Machine-learning estimates, not calculations

Task: estimate the ML-predicted r2SCAN result for W on the C site paired with a C vacancy in the 0 charge state in diamond.
Answer: energy barrier for diffusion (excluding formation) 8.75 eV

Task: estimate the ML-estimated HSE06 result for the Lu_Hf-C_i complex in monoclinic HfO2 (P21/c) (remark: shallow levels aren't counted).
Answer: ε(+3/0) − E_V 3.07 eV